| formula | space group | theory | remark | result |
|---|---|---|---|---|
| ZnGe(SeO4)3 | #161 | ML-r2SCAN | - | effective mass of a hole (m*h) 7.6 m_e |
| glassy niobium aluminum oxide (Al/(Nb+Al) = 0.17) | - | ML-r2SCAN | a learned potential made the glass | DC dielectric constant 19.3 |